Machine-learning estimates, not calculations

1. zinc-blende GaAs in F4̄3m, no. 216, In replacing Ga paired with a Mn interstitial (In_{Ga}–Mnᵢ): ML-DFT-HSE06 binding energy of the complex (neutral pair from neutral constituents, energy cost of separating the pair) 0.07 eV